Within ML-r2SCAN with HSE06 band edges, AlGaN2(10-10) with a Pd overlayer (remark: this method failed a lab check) is found to have an electron barrier height of 2.39 eV.
Within ML-r2SCAN with HSE06 band edges, La3In on 6H-SiC(0001) (remark: this method failed a lab check) is found to have an electron barrier height of 0.86 eV.
Within ML-r2SCAN with HSE06 band edges, 4H-SiC(0001) with a Pd3Sn overlayer (remark: this method failed a lab check) is found to have an electron barrier height of 1.51 eV.
Si(001) with a ScNi2 overlayer, with Ge segregation was studied in ML-r2SCAN with HSE06 band edges (remark: this method failed a lab check), where its electron barrier height equals 0.33 eV.
F-terminated diamond(110) with a Ni3Sn4 overlayer was studied in ML-r2SCAN with HSE06 band edges (remark: this method failed a lab check), where its electron barrier height equals 0.85 eV.
Within ML-r2SCAN with HSE06 band edges, Si(110) with a BaGe6 overlayer (remark: this method failed a lab check) is found to have an electron barrier height of 0.68 eV.
HfN on 3C-SiC(110) was studied in ML-r2SCAN with HSE06 band edges (remark: this method failed a lab check), where its electron barrier height equals 0.54 eV.
Within ML-r2SCAN with HSE06 band edges, GaN(000-1) with an Ag3Sn overlayer (remark: this method failed a lab check) is found to have an electron barrier height of 1.96 eV.
Within ML-r2SCAN with HSE06 band edges, β-Ga2O3(001) with a W2B overlayer (remark: this method failed a lab check) is found to have an electron barrier height of 0.35 eV.
Within ML-r2SCAN with HSE06 band edges, ZnO(10-10) with a LaPd3 overlayer (remark: this method failed a lab check) is found to have an electron barrier height of -0.31 eV.
Within ML-r2SCAN with HSE06 band edges, 3C-SiC(001) with a NiAs overlayer (remark: this method failed a lab check) is found to have an electron barrier height of 0.60 eV.
Within ML-r2SCAN with HSE06 band edges, GaSb(110) with a ScAg overlayer (remark: this method failed a lab check) is found to have an electron barrier height of 0.21 eV.
Within ML-r2SCAN with HSE06 band edges, Si(001) with a LaIr2 overlayer, with Ir segregation (remark: this method failed a lab check) is found to have an electron barrier height of 0.56 eV.
AlGaAs2(001) with a MgLa overlayer was studied in ML-r2SCAN with HSE06 band edges (remark: this method failed a lab check), where its electron barrier height equals 0.51 eV.
Within ML-r2SCAN with HSE06 band edges, β-Ga2O3(100) with a TiPdGe overlayer (remark: this method failed a lab check) is found to have an electron barrier height of 0.20 eV.
Within ML-r2SCAN with HSE06 band edges, PtPb4 on InGaP2(110) (remark: this method failed a lab check) is found to have an electron barrier height of 0.99 eV.
Within ML-r2SCAN with HSE06 band edges, InGaAs2(001) with a HfIr3 overlayer (remark: this method failed a lab check) is found to have an electron barrier height of -0.03 eV.
N-terminated diamond(001) with a TaRu overlayer was studied in ML-r2SCAN with HSE06 band edges (remark: this method failed a lab check), where its electron barrier height equals 3.41 eV.
N-terminated diamond(001) with an Ir overlayer was studied in ML-r2SCAN with HSE06 band edges (remark: this method failed a lab check), where its electron barrier height equals 3.21 eV.
O-terminated diamond(111) with a LaTe overlayer was studied in ML-r2SCAN with HSE06 band edges (remark: this method failed a lab check), where its electron barrier height equals 3.86 eV.
AuGa on 3C-SiC(110) was studied in ML-r2SCAN with HSE06 band edges (remark: this method failed a lab check), where its electron barrier height equals 0.63 eV.
Within ML-r2SCAN with HSE06 band edges, HfNi2Ga on diamond(110) (remark: this method failed a lab check) is found to have an electron barrier height of 4.32 eV.
AlP(110) with a Lu3Si5 overlayer was studied in ML-r2SCAN with HSE06 band edges (remark: this method failed a lab check), where its electron barrier height equals 0.61 eV.
c-BN(110) with a ZrCr2 overlayer was studied in ML-r2SCAN with HSE06 band edges (remark: this method failed a lab check), where its electron barrier height equals 3.05 eV.
Within ML-r2SCAN with HSE06 band edges, ZnO(0001) with a Pt3In overlayer (remark: this method failed a lab check) is found to have an electron barrier height of 0.48 eV.
Ga2AsP(001) with a ScGa overlayer was studied in ML-r2SCAN with HSE06 band edges (remark: this method failed a lab check), where its electron barrier height equals 0.82 eV.
Within ML-r2SCAN with HSE06 band edges, GaN(10-10) with a TiZn2 overlayer (remark: this method failed a lab check) is found to have an electron barrier height of 0.61 eV.
AlSb(110) with an ErH2 overlayer was studied in ML-r2SCAN with HSE06 band edges (remark: this method failed a lab check; 4f levels left out), where its electron barrier height equals 0.76 eV.
TaB2 on ZnTe(001) was studied in ML-r2SCAN with HSE06 band edges (remark: this method failed a lab check), where its electron barrier height equals 1.19 eV.
Within ML-r2SCAN with HSE06 band edges, InP(001) with a ScGe overlayer (remark: this method failed a lab check) is found to have an electron barrier height of 0.16 eV.
Within ML-r2SCAN with HSE06 band edges, α-Ga2O3(0001) with a ZrMo2 overlayer (remark: this method failed a lab check) is found to have an electron barrier height of 0.24 eV.
Within ML-r2SCAN with HSE06 band edges, GaN(10-10) with a TaCr2 overlayer (remark: this method failed a lab check) is found to have an electron barrier height of 0.71 eV.